Machine-learning estimates, not calculations

{"formula": "wurtzite aluminum nitride", "case": "nearest-neighbor Ba_Al–Sn_Al pair", "xc": "estimated HSE06", "complex binding energy for Ba_Al^{1+} + Sn_Al^{1+} -> (Ba_Al–Sn_Al)^{2+} (positive means attraction) [eV]": -0.15}